compound, space group, system, functional, remark, result
amorphous Hf82P18 oxide, -, -, ML-r²SCAN+rVV10, a learned potential made the glass, mass density (ρ) 7.94 g/cm^3
nickel indium sulfide NiInS₂, "Cc, no. 9", (010) slab, ML-RPBE, -, DFT (RPBE) adsorption energy for N* 1.90 eV
MgCu₂/In₂AsP(001) metal-semiconductor junction, -, -, ML-r²SCAN with HSE06 band edges, this method failed a lab check, n-type Schottky barrier height -0.21 eV
Na2BeSiSe4, P2/c, -, ML-r²SCAN, -, high-frequency dielectric constant ε∞ 4.74